Approximate values from a learned model for possibly hypothetical materials (not calculations)

| Compound | Symmetry | System | Theory | Remark | Result |
|---|---|---|---|---|---|
| YGa on top of GaSb(001) | - | - | ML-r2SCAN with HSE06 band edges | this method failed a lab check | n-type barrier height 0.2 eV |
| La5BiMo3O18 | Pmma | - | ML-DFT (r2SCAN) | without LO-TO splitting | highest phonon wavenumber at q = 0 (without LO–TO splitting) 915 cm^-1 |
| stack of two AlTe monolayers | - | - | ML-r2SCAN+rVV10 | this method failed a lab check | work of separation 0.21 J/m2 |
| Ca0.5Sr0.5HfO3–BiScO3 heterointerface on a (001) SrHfO3 substrate | - | - | an ML model of a dielectric-dependent hybrid+SOC | this method failed a lab check | VBO (Sr0.5Ca0.5HfO3 − BiScO3) -1.3 eV |
| AuIn2(111)/ML ZrS3 junction | - | - | ML-r2SCAN+rVV10 with HSE06 band edges | this method failed a lab check | n-type barrier height 0.1 eV |
| aphthitalite (tripotassium sodium disulfate) | - | (10-10) facet, from the bulk band edges | ML-DFT (r2SCAN) | - | E_vac − E_VBM 5.3 eV |
| melt-quenched amorphous La0.86Zr0.14O1.57 | - | - | ML-r2SCAN+rVV10 | a learned potential made the glass | tensile modulus 83 GPa |
| trigonal Ge2As2Te5(0001) deposited on cubic NbRuSb(110) | - | - | ML-r2SCAN+rVV10 with HSE06 band edges | - | VBO (Ge2As2Te5 − NbRuSb) 0.2 eV |
| CdSe | P63mc | - | ML-hybrid DFT (HSE06) | - | electronic part of the relative permittivity (εel) 6.0 |
| melt-quenched amorphous Sc0.07As0.41Se0.34S0.18 | - | - | ML-r2SCAN+D3 | a learned potential made the glass | estimated electronic gap not counting tail states 1.7 eV |
| YVB4 | Pbam | - | ML-DFT (r2SCAN) | - | G-modulus 203 GPa |
| Ti2VRuO3 | Amm2 | - | ML-DFT-PBEsol | - | estimated E_gap 0.0 eV |
| Nb2AlC on top of AlAs(001) | - | - | ML-DFT (r2SCAN) | - | interface energy 0.9 J/m2 |
| Cu7AlSb8F48 | C2/m | - | ML-hybrid DFT (HSE06) | - | estimated E_gap 0.1 eV |
| LiPt2S6 | P-31m | - | ML-r2SCAN+U | without LO-TO splitting | highest phonon wavenumber at q = 0 (without LO–TO splitting) 385 cm^-1 |
| TeSe2 | P41212 | (1 0 1) facet | ML-DFT (r2SCAN) | - | surface formation energy 0.1 J/m2 |